# Estimates from a network trained on simulations for materials that may not exist (not first-principles results)

[ML-r²SCAN] B₃LiN (P3̄m1), (0001) surface plane: surface formation energy = 0.47 J/m²
[ML-r2SCAN+rVV10] indium(I) selenide (P2₁2₁2₁), (010) surface plane: electron work function = 4.10 eV